Approximate values from a learned model for known or invented materials

* Mn2IrN (P-6m2): ML-r2SCAN plasma frequency 3.76 eV
* Pb3SnO5 (P2_1), O vacancy (VO): ML-DD-RSH-CAM (remark: further charges may be stable) transition level above valence band (+1/0) 2.11 eV
* melt-quenched amorphous As19Sb12Se41S28 (at.%): ML-r²SCAN+D3 (remark: a learned potential made the glass) formation energy -0.05 eV/atom
* Sn(101)/WSi2N4 monolayer contact: ML-r²SCAN+rVV10 unrelaxed work of separation 0.29 J/m²
* Ni(111)/Al-terminated Ti2AlC(0001) stack: ML-r²SCAN+rVV10 (remark: this method failed a lab check) work of separation 4.23 J/m²
* melt-quenched amorphous Ga12Si10Te78 (at.%): an ML model of a learned potential density 5.15 g/cm³
* Cs6InSb3 (P2_1/m), neutral Sb vacancy (VSb), μ_Sb at the Sb-rich limit: ML-r²SCAN+rVV10 formation energy 2.33 eV
* Cd2SeTe(001) with a NiB overlayer: ML-r2SCAN interface energy 1.04 J/m²